Values estimated by a neural network for materials that may not exist (not first-principles results)

ML-r²SCAN run on tetragonal SrCu2F8 (space group No. 97) finished: me* = 6.5 mₑ
ML-r²SCAN run on trigonal HfInSbO6 (space group No. 163) finished: me* = 0.35 mₑ
ML-r²SCAN+rVV10 run on Cs2CuVS4 (space group Fddd) finished: me* = 3.7 mₑ
ML-r²SCAN+rVV10 run on TlLaTe2 (space group P63/mmc) finished: me* = 0.87 mₑ
ML-r²SCAN+U run on orthorhombic NaFeSe2S6 (space group No. 62) finished: me* = 5.2 mₑ
ML-r²SCAN+U run on BeAlCrO4 (space group P41) finished: me* = 6.3 mₑ
ML-r²SCAN+rVV10 run on orthorhombic BiZn2Sb3 (space group No. 19) finished: me* = 0.126 mₑ
ML-r²SCAN+rVV10 run on monoclinic C8H6Br2O4 (space group No. 14) finished: me* = 4.1 mₑ
ML-r²SCAN run on monoclinic Mg3CHf2N6 (space group No. 12) finished: me* = 0.59 mₑ
ML-r²SCAN run on trigonal PdSb2S6 (space group No. 162) finished: me* = 0.87 mₑ
ML-r²SCAN+rVV10 run on tetragonal MnZn4Te4Se (space group No. 82) finished: me* = 0.66 mₑ
ML-r²SCAN run on CoHC5O4 (space group C2/m) finished: me* = 5.2 mₑ
ML-r²SCAN+rVV10 run on orthorhombic GaInSb4 (space group No. 36) finished: me* = 0.176 mₑ
ML-r²SCAN run on KNaMg2O5 (space group P21/c) finished: me* = 1.20 mₑ
ML-r²SCAN run on Cs2Zn3Te2S2 (space group Cc) finished: me* = 0.268 mₑ
ML-r²SCAN+rVV10 run on tetragonal AlRbCl4 (space group No. 114) finished: me* = 0.44 mₑ